Estimates from a network trained on simulations for materials that may not exist (not first-principles results).

Within ML-r2SCAN+rVV10, amorphous 35.5In<sub>2</sub>O<sub>3</sub>-25.8Ga<sub>2</sub>O<sub>3</sub>-25.8ZnO-12.9SnO<sub>2</sub> (mol%) (remark: a learned potential made the glass) is found to have a mass density (ρ) of 6.22 g/cm3. Within ML-r2SCAN with HSE06's shift, a-Si<sub>0.62</sub>B<sub>0.24</sub>Al<sub>0.14</sub>O<sub>0.868</sub>N<sub>0.628</sub> (remark: a learned potential made the glass; this method failed a lab check) is found to have an estimated Tauc optical gap of 5.29 eV. Within ML-r2SCAN+rVV10, Ba<sub>5</sub>Tl<sub>8</sub>Zn<sub>2</sub>I<sub>2</sub>Cl<sub>10</sub> in Pmn2<sub>1</sub>, No. 31 is found to have an electron band mass of 0.51 m_e. Within ML-r2SCAN meta-GGA, the (001) surface of BaGe2S3 in Pnma is found to have a valence band maximum below the vacuum level of 4.67 eV. The point defect V<sub>O</sub><sup>0</sup> in CoLu<sub>2</sub>TiO<sub>6</sub> in Ibca, No. 73 (O-rich growth conditions) was studied in ML-r2SCAN+U, where its formation energy equals 6.09 eV. the Sr<sub>0.5</sub>Pb<sub>0.5</sub>Zr<sub>0.25</sub>Ti<sub>0.75</sub>O<sub>3</sub>/Ba<sub>0.5</sub>Pb<sub>0.5</sub>Sn<sub>0.5</sub>Ti<sub>0.5</sub>O<sub>3</sub> interface on NdGaO<sub>3</sub>(001) was studied in an ML model of a dielectric-dependent hybrid+SOC (remark: this method failed a lab check), where its band offset CBM(Ba<sub>0.5</sub>Pb<sub>0.5</sub>Sn<sub>0.5</sub>Ti<sub>0.5</sub>O<sub>3</sub>) − CBM(Sr<sub>0.5</sub>Pb<sub>0.5</sub>Zr<sub>0.25</sub>Ti<sub>0.75</sub>O<sub>3</sub>) equals 0.81 eV. Within ML-r2SCAN with HSE06 band edges, BeCu/ZnO(000-1) (remark: this method failed a lab check) is found to have an n-SBH of 0.16 eV. Within ML-r2SCAN+rVV10 with HSE06 band edges, the α-In<sub>2</sub>Se<sub>3</sub> monolayer (octahedral In down)/TiN(100) interface (remark: this method failed a lab check) is found to have an n-SBH of -0.55 eV.